Surrogate-model predictions

Task: estimate the surrogate DFT-HSE06 result for a Sc substitutional neighboring a Ga substitutional (Sc_Si–Ga_Si) in diamond cubic Si [Fd-3m, #227].
Answer: binding energy (Ga_Si′ + Sc_Si^{×} -> (Ga_Si-Sc_Si)′, energy cost of separating the pair) 0.47 eV

Task: estimate the ML-DFT-HSE06 result for a Zr substitutional on Ga neighboring a Be substitutional on Ga (Zr_Ga–Be_Ga) in zincblende GaP [F-43m, #216].
Answer: binding energy (EF = Ev + Eg/2, energy cost of separating the pair) 0.44 eV

Task: estimate the surrogate DFT-HSE06 result for a Na substitutional on Ca neighboring a C substitutional on F (Na_Ca–C_F) in cubic CaF2 [Fm-3m, #225].
Answer: binding energy (C_F′′ + Na_Ca′ -> (C_F-Na_Ca)′′′, energy cost of separating the pair) -1.04 eV

Q: What does ML-estimated DFT-HSE06 give for an interstitial F atom neighboring antisite Ga on the As sublattice (F_i–Ga_As) in zincblende GaAs?
A: The binding energy (neutral defects, energy cost of separating the pair) is 1.08 eV.

Task: estimate the estimated DFT-HSE06 result for an O interstitial neighboring a P substitutional on O (O_i–P_O) in baddeleyite-type HfO2.
Answer: binding energy (P_O′ + O_i^{×} -> (P_O-O_i)′, energy cost of separating the pair) 2.18 eV

Q: What does ML-estimated DFT-HSE06 give for an interstitial Co atom neighboring a Si substitutional on Zn (Co_i–Si_Zn) in wurtzite ZnO [P63mc, #186]?
A: The binding energy (n-type limit, EF = Ec, energy cost of separating the pair) is -0.86 eV.

Q: What does ML-predicted DFT-HSE06 give for an interstitial K atom neighboring a Sn substitutional (K_i–Sn_C) in diamond (C)?
A: The binding energy (neutral defects, energy cost of separating the pair) is -0.07 eV.

Task: estimate the ML-predicted DFT-HSE06 result for Hf on Al's site next to Mn on Al's site in wurtzite AlN [P63mc].
Answer: binding energy (n-type limit, EF = Ec, energy cost of separating the pair) 0.4 eV

Task: estimate the ML-DFT-HSE06 result for an interstitial Li atom neighboring a S substitutional on C (Li_i–S_C) in 4H-SiC.
Answer: binding energy (EF = Ev + Eg/2, energy cost of separating the pair) -0.82 eV

Q: What does ML-predicted DFT-HSE06 give for interstitial H next to interstitial Na in MgO [Fm-3m]?
A: The binding energy (H_i^{•} + Na_i^{•} -> (H_i-Na_i)^{••}, energy cost of separating the pair) is -0.23 eV.

Q: What does ML-predicted DFT-HSE06 give for a Zn substitutional on Hf neighboring a N substitutional on O (Zn_Hf–N_O) in monoclinic ZrHfO4 [Pc, #7] (ordered mixed crystal)?
A: The binding energy (neutral defects, energy cost of separating the pair) is 3.18 eV.

Q: What does surrogate DFT-HSE06 give for a P substitutional on Te neighboring a Mn substitutional on Cd (P_Te–Mn_Cd) in zincblende CdTe [F-43m, #216]?
A: The binding energy (p-type limit, EF = Ev, energy cost of separating the pair) is 0.28 eV.